Estimated by a model fitted to DFT

compound & symmetry & case & theory & remark & result \\
\hline
monoclinic ZrO2 & P21/c & sodium at a zirconium site next to a W_Zr substitution & surrogate HSE06 & - & pair binding energy for a Fermi level at mid-gap 1.61 eV \\
bixbyite In2O3 & - & Br substituting for O paired with a Ga_In substitution & ML-predicted HSE06 & shallow levels aren't counted & charge transition level (+3/+1) below the conduction band minimum 2.15 eV \\
4H-SiC & - & B at a site normally held by Si adjacent to one H atom in place of a host C atom & estimated HSE06 & - & binding energy (Fermi level at the conduction band's bottom) -0.84 eV \\
α-Al2O3 & - & 1NN complex of interstitial K with the Hf-on-Al substitution & ML-predicted HSE06 & - & binding energy (positive if they attract) (Hf_Al(-2) + K_i(+1) → Hf_Al–K_i(-1)) 1.85 eV \\